Surrogate-model predictions

compound	symmetry	case	functional	result
3C-SiC	F-43m	Zn on C's site next to interstitial Ni	ML-predicted HSE	binding energy of the complex for neutral defects (positive if bound) 1.73 eV
ZnGaInO$_{4}$	#10	Si-Sn pair ($\mathrm{Si_{Zn}}$–$\mathrm{Sn_{In}}$), alloy with ordered site occupancy	surrogate HSE	binding energy of the complex for $\mathrm{Si_{Zn}}^{2+}$ + $\mathrm{Sn_{In}}^{+}$ ⇌ ($\mathrm{Si_{Zn}}$–$\mathrm{Sn_{In}}$)$^{3+}$ (positive if bound) -0.65 eV